Machine-learning estimates, not calculations

compound & theory & remark & interface separation energy [J/m^2] \\
\hline
tetragonal HfO$_{2}$(101) with a Ti$_{5}$Se$_{4}$(100) overlayer & surrogate r2SCAN+rVV10 & this method failed a lab check: work of separation & 0.86 \\
Sr$_{3}$BiN(110) with a PtCoO$_{2}$(0001) overlayer & surrogate r2SCAN+rVV10 & this method failed a lab check: work of separation & 2.94 \\